Estimates for ideal, clean interfaces

[ML-estimated r2SCAN+rVV10] BaZrN2(001) on a NaF(100) substrate: work of separation = 0.37 J/m²
[ML-estimated r2SCAN+rVV10] R-3m Bi4Se3(0001) on P63/mmc Sr(0001): work of separation = 1.95 J/m²
[ML-estimated r2SCAN+rVV10] P63/mmc MnAs(10-10) on P63/mmc Zr(10-11): work of separation = 3.16 J/m²
[ML-estimated r2SCAN+rVV10] Ta5Si3(110) on a CdZnTe2(100) [zincblende (110)] substrate (remark: this method failed a lab check: work of separation): work of separation = 2.02 J/m²